compound, space group, theory, valence-band spin-splitting energy [meV]
CdSnMg₂S₄, I4̄2m, ML-r²SCAN+SOC, 0.9